Machine-learning estimates for possibly hypothetical materials (not first-principles results):

When In and Au on each other's sites in YMg2In3Au6 [Pnma] (charge: 0) is calculated with ML-DFT (r2SCAN), the close anti-site pair energy is 0.58 eV.